| formula | symmetry | functional | birefringence in the long-wavelength limit |
|---|---|---|---|
| tetragonal Y$_2$SnMoO$_8$ | I$\bar{4}$ | ML-r²SCAN shifted to the HSE06 gap | 0.088 |